Estimates from a network trained on simulations:

ML-r2SCAN+U gives tavorite FO4PV (remark: without LO-TO splitting) a top optical phonon of 1129 cm-1.

ML-DFT-r2SCAN predicts that K2C2O4·Cu2O [C2/c] (remark: without LO-TO splitting) has a top optical phonon of 1722 cm-1.

ML-DFT-r2SCAN gives CoRh3S4F4 [P2/c] (remark: without LO-TO splitting) a top optical phonon of 465 cm-1.

ML-r2SCAN+rVV10 predicts that Mn2S5Sc2 [Cm] (remark: without LO-TO splitting) has a top optical phonon of 350 cm-1.

ML-DFT-r2SCAN gives Cs2F5Rh [Pmn2_1] (remark: without LO-TO splitting) a top optical phonon of 560 cm-1.

ML-DFT-r2SCAN gives Ba3Ra3Tm4Cl2O10F2 [P21/m] (remark: without LO-TO splitting) a top optical phonon of 644 cm-1.

ML-r2SCAN+rVV10 predicts that C4F14MnN8O6 [P-1] (remark: without LO-TO splitting) has a top optical phonon of 2074 cm-1.

ML-DFT-r2SCAN predicts that fergusonite GdNbO4 (remark: without LO-TO splitting) has a top optical phonon of 800 cm-1.

ML-DFT-r2SCAN gives In2La4Li [I-42d] (remark: without LO-TO splitting) a top optical phonon of 209 cm-1.

ML-r2SCAN+rVV10 predicts that Ba4Bi2O [I4mm] (remark: without LO-TO splitting) has a top optical phonon of 227 cm-1.

ML-r2SCANh gives BiO3Sc [Pnma] (remark: without LO-TO splitting) a top optical phonon of 639 cm-1.

ML-DFT-r2SCAN predicts that YbTmSb2Pb4O12 [P21] (remark: without LO-TO splitting) has a top optical phonon of 723 cm-1.

ML-DFT-r2SCAN gives Sr3B2N4 [P42/m] (remark: without LO-TO splitting) a top optical phonon of 1695 cm-1.

ML-DFT-HSE06 predicts that Br2Na2OTl2 [I4/mmm] (remark: without LO-TO splitting) has a top optical phonon of 374 cm-1.

ML-DFT-r2SCAN gives CuO2Rb3 [P2_1/c] (remark: without LO-TO splitting) a top optical phonon of 645 cm-1.

ML-r2SCAN+rVV10 predicts that NaMg6GaS8 [Fm-3m] (remark: without LO-TO splitting) has a top optical phonon of 365 cm-1.

ML-DFT-r2SCAN predicts that AlCuLaLi [F-43m] (remark: without LO-TO splitting) has a top optical phonon of 309 cm-1.

ML-DFT-r2SCAN predicts that Zr10ON10 [P1] (remark: without LO-TO splitting) has a top optical phonon of 590 cm-1.

ML-r2SCAN+rVV10 predicts that AlInO5Sn [Cc] (remark: without LO-TO splitting) has a top optical phonon of 794 cm-1.

ML-DFT-r2SCAN gives AlFeTi [I4mm] (remark: without LO-TO splitting) a top optical phonon of 350 cm-1.

ML-PBEsol+U gives F4Na [P2_1/c] (remark: without LO-TO splitting) a top optical phonon of 708 cm-1.

ML-DFT-r2SCAN gives BaTe2O6 [Cmcm] (remark: without LO-TO splitting) a top optical phonon of 799 cm-1.

ML-r2SCAN+rVV10 predicts that Ba2CaTe3 [Pnma] (remark: without LO-TO splitting) has a top optical phonon of 192 cm-1.

ML-DFT-r2SCAN gives As2B2InP [Fmm2] (remark: without LO-TO splitting) a top optical phonon of 734 cm-1.

ML-DFT-r2SCAN gives AsLa3S9Sn3 [I-4m2] (remark: without LO-TO splitting) a top optical phonon of 337 cm-1.

ML-DFT-r2SCAN gives CaInNaSe4Sn [C2/m] (remark: without LO-TO splitting) a top optical phonon of 213 cm-1.

ML-DFT-r2SCAN predicts that Rh2Ge3S3 [R-3] (remark: without LO-TO splitting) has a top optical phonon of 383 cm-1.

ML-DFT-r2SCAN predicts that Mg2N4WZn [I-42m] (remark: without LO-TO splitting) has a top optical phonon of 873 cm-1.

ML-DFT-r2SCAN predicts that BaBeF6Zn [P3] (remark: without LO-TO splitting) has a top optical phonon of 776 cm-1.

ML-r2SCAN+U predicts that Ag2O12RbS3Y [C2/c] (remark: without LO-TO splitting) has a top optical phonon of 1218 cm-1.

ML-r2SCAN+U predicts that CoNb2O8Sn [C2] (remark: without LO-TO splitting) has a top optical phonon of 822 cm-1.

ML-DFT-r2SCAN gives B2BeC2 [P-42_1m] (remark: without LO-TO splitting) a top optical phonon of 1281 cm-1.